Surrogate-model predictions

Calculations on ZrC(100) on a Pd(111) substrate with surrogate r²SCAN+rVV10 yield a W_sep of 3.2 J/m^2.

With surrogate r²SCAN+rVV10, we obtain for PdGa(111) on a PtIn2(111) substrate a W_sep of 2.29 J/m^2.

Calculations on ScPt3(110) on a Gd2BiO2(001) substrate with surrogate r²SCAN+rVV10 yield a W_sep of 3.77 J/m^2.

With surrogate r²SCAN+rVV10, we obtain for TaSi2(10-10) on a PbTi3O7(001) substrate (remark: this method failed a lab check: work of separation) a W_sep of 2.08 J/m^2.

Calculations on body-centered cubic W(100) on a Nb2Se(001) substrate with surrogate r²SCAN+rVV10 yield a W_sep of 2.9 J/m^2.

Calculations on GeS(001) on a K2PdCl4(201) substrate with surrogate r²SCAN+rVV10 yield a W_sep of 0.36 J/m^2.

Calculations on Ta2C(10-10) on a Zr3AlN(021) substrate with surrogate r²SCAN+rVV10 yield a W_sep of 5.26 J/m^2.

Calculations on HgF2(100) on a SrBi2Ta2O9(100) substrate with surrogate r²SCAN+rVV10 yield a W_sep of 2.15 J/m^2.

With surrogate r²SCAN+rVV10, we obtain for MoP2(010) on a Zr3AlN(001) substrate a W_sep of 2.64 J/m^2.

With surrogate r²SCAN+rVV10, we obtain for ScGe(010) on a Fe(100) substrate a W_sep of 3.06 J/m^2.

With surrogate r²SCAN+rVV10, we obtain for NbIr(100) on a ZrNi3(10-11) substrate a W_sep of 4.98 J/m^2.

Calculations on I4/mmm Gd2BiO2(103) on Fddd TiSi2(111) with surrogate r²SCAN+rVV10 yield a W_sep of 1.15 J/m^2.

With surrogate r²SCAN+rVV10, we obtain for Fd-3m SrPd2(110) on Fm-3m SrF2(110) (remark: this method failed a lab check: work of separation) a W_sep of 0.78 J/m^2.

Calculations on Fm-3m AgCl(100) on Pmc21 AlInN2(100) [wurtzite (11-20)] with surrogate r²SCAN+rVV10 yield a W_sep of 1.62 J/m^2.

With surrogate r²SCAN+rVV10, we obtain for V3B4(001) on an InGaO3(11-20) substrate (remark: this method failed a lab check: work of separation) a W_sep of 2.97 J/m^2.

With surrogate r²SCAN+rVV10, we obtain for Al(110) on a GaSe(0001) (P6_3/mmc) substrate (remark: this method failed a lab check: work of separation) a W_sep of 0.29 J/m^2.